# Learned estimates of DFT results for materials that may not exist

* Hf [#194], dilute Cu impurity: ML-r2SCAN ΔH$_{sol}$ (elemental solute reference) 0.66 eV